## Ir(001)/TaSi2(10−11)
ML-r2SCAN+rVV10 results
remark: this method failed a lab check
W_sep: 5.2 J/m2